Estimates, from a fitted model

Li₆LaSb₂As; ML-estimated band gap; 0.66 electron volts
At 300 K, Mg3FeH9 has an ML-estimated electronic dielectric constant of 4.62.
At room temperature, Mn₃Co₁.₀₅Fe₀.₀₅C₁.₈ has an ML-estimated shear modulus of 89 GPa.
The ML-estimated band gap of InBi₂SIO₇ has a value of 3.02 eV.
The ML-estimated volume per atom of KBiI₄O₁₂ is usually quoted as 16.4 Å^3.
The reference value for the ML-estimated shear modulus μ of Sr₀.₀₀₉₆Ca₀.₁₁₀₄Mn₂.₄₃Al₁.₉₈Fe₀.₄₇Si₃O₁₂ (Ia-3d) is 100 GPa.
% Ba2Al5P5: ML-estimated volume per atom = 23.8 Å³/atom
The ML-estimated Debye temperature θ_D of Ni₀.₈₅V₁.₉₅In₀.₀₅Se₄ equals 261 K.
By comparison, the ML-estimated volume per atom of Ca₄As₄Si is 24.7 Å³.
material=LiIn(SiS₃)₂, property=ML-estimated refractive index, value=2.35
ML-estimated elastic stiffness constant C33 [Mn₀.₉₈Mg₀.₀₁Ca₀.₀₁C₀.₉₈Ba₀.₀₂O₃] = 130 GPa
Slide 4: MnPt2Se3 (space group P-3m1) at a glance
ML-estimated a-axis length: 5.21 Å